We used a machine-learned model to estimate what the named method would give for every value below; these are not calculations or measurements. Some random noise has been added.

The entry for In(101)/RuSi(110) (caesium chloride structure) with a sheet density of 8.4e14 O atoms per cm² between film and substrate (remark: not checked against measurements) records the surrogate r2SCAN relaxed work of separation as about 1.0 J/m².
We consider the Mo(110)/Mo-ended cubic perovskite-type SrMoO3(001) junction incorporating O impurities at 6.4e14 cm⁻² (remark: not checked against measurements), for which the surrogate r2SCAN relaxed work of separation (cost per unit area of detaching the film, with the impurity on the more favourable face) is about 1.1 J/m2.
In the surrogate HSE06 description of Mn at a site normally held by Ge as a nearest neighbour of substitutional Sr on the Ge site in Ge (Fd-3m) (remark: all defects neutral), the pairwise binding energy is 1.8 eV.
Using surrogate HSE06, we find that the pairing energy (isolated neutral defects minus neutral pair, positive if bound) for the 1NN complex of substitutional Fe on the Si site with Fe on the Si sublattice in SiGe is about 0.5 eV.
We report the surrogate r2SCAN+rVV10 relaxed work of adhesion for B-ended TiB2(0001) (aluminium diboride structure) covered first with B at 9.0 atoms per nm² and then with Ir(111) (remark: this method has passed no lab check, and failed one on pairs that react) as 4.0 J/m2.
The bulk-to-interface transfer energy (dopant energy at the best interface site minus that in the semiconductor) for substitutional Be at the interface of Si(001) with an overlayer of TiCu (relaxed from COD 1524654) (remark: an idealized interface), according to surrogate r2SCAN, is about -2.2 eV.
The stepwise interstitial binding energy that surrogate HSE06 assigns to Mn at an interstitial site trapped by a vacancy whose nearest neighbours include three Bi in Si (remark: all defects neutral) is 1.33 eV.
Note that the surrogate r2SCAN+rVV10 relaxed separation work (lower of the values for leaving the impurity on the film or on the substrate) for HfN(001) (rock salt structure) covered first with an amount of S equivalent to 1/3 ML and then with NiAl(110) (remark: this method has passed no lab check, and failed one on pairs that react) is 1.7 J/m2.
We report the surrogate r2SCAN relaxed work of adhesion for the Nb(110)/A-type sesquioxide-type La2O3(0001) interface after the addition of Cl at a dose of 1.3e15 cm^-2 (remark: not checked against measurements) as about 0.9 J/m².
Evaluating the pair dissociation energy (energy needed to split the neutral pair into isolated neutral defects) for the In monovacancy with one Cd atom in place of a host In atom as its nearest neighbour in bixbyite In2O3 with surrogate HSE06 gives 0.0 eV.
Evaluating the interfacial segregation energy (energy at the preferred interface site, taking the semiconductor interior as zero) for one Cl atom in an interstitial position at the plane of contact between FeB4 (relaxed from COD 1512396) and SiGe(001) (remark: an idealized interface) with surrogate r2SCAN gives about -2.7 eV.
Method: surrogate HSE06; property: binding energy; structure: the nearest-neighbour configuration of one Li atom in an interstitial position and an extra Sc atom between lattice sites in CeO2 (remark: all defects neutral); value: 1.0 eV.
Here the interface segregation energy (lowest-energy interface site minus semiconductor bulk site) for B at a site normally held by Si at the amorphous Ga2O3/Si(001) interface (remark: an idealized interface; a learned potential made the glass) is given by surrogate r2SCAN as about 0.27 eV.
Q: What is the surrogate HSE06 complex binding energy (sum of the two neutral formation energies minus that of the neutral pair) for the first-neighbour pair formed by Ag at a site normally held by W and the Pt_i defect in bulk 2H-WSe2? A: 2.7 eV.
Turning to Sr on the Si sublattice and a single Y atom replacing Ge side by side in SiGe (F-43m), the surrogate HSE06 association energy (energy released on pairing, with all species neutral) amounts to 2.65 eV.
The entry for a vacancy with one As on neighbouring lattice sites in Ge with one H atom in an interstitial position attached records the surrogate HSE06 interstitial detachment energy (cost of moving the added interstitial far from the cluster, all species neutral) as 2.0 eV.
Based on surrogate HSE06, the defect-pair binding energy for the nearest-neighbour pair of Y substituting for Ge and Cu substituting for Si in SiGe (remark: all defects neutral) is estimated at about 2.0 eV.
The surrogate HSE06 value of the defect binding energy (pair and separate parts all uncharged, positive means bound) for one Si atom in place of a host Sn atom and the Se-on-O substitution on neighbouring sites in rutile SnO2 is 0.8 eV.
